ML-r2SCAN+U predicts that Li4Mn4NiO10 (space group C2/m) (remark: without LO-TO splitting) has an ω_max(Γ) of 638 cm^-1. ML-r2SCAN with HSE06 band edges predicts that interstitial H in Ti3O5 (space group C2) (in the growth that favours it most) (remark: further charges may be stable) has an energy of defect formation with the Fermi level at the gap centre of 1.0 eV. ML-DFT (r2SCAN) predicts that Ca2Zn(PO4)2 (space group P-1) has an isotope-pure κph at T = 300 K, averaged over directions (BTE, r2SCAN) of 2.0 W m-1 K-1. ML-DFT (r2SCAN) gives LaP2C4 (space group Ama2) a K0 of 119 GPa. ML-DFT (r2SCAN) predicts that Co0.49La0.29Si0.03B0.19 metallic glass (remark: a learned potential made the glass; the modulus is about 15% above a fully relaxed glass's) has a Young's modulus of elasticity of 65 GPa. ML-r2SCAN+rVV10 gives MnIr(110) [P4/mmm] grown on ZnO(10-10) [P6_3mc] (remark: this method failed a lab check) a work of separation W_sep of 2.1 J m-2. ML-RPBE predicts that a HfPt8(001) slab (space group I4/mmm) has a ΔE_H (RPBE) of -0.4 eV. ML-DFT (r2SCAN) gives EuAgSn4Pt4O4 (space group R-3m) an intraband plasma frequency of 2.7 eV.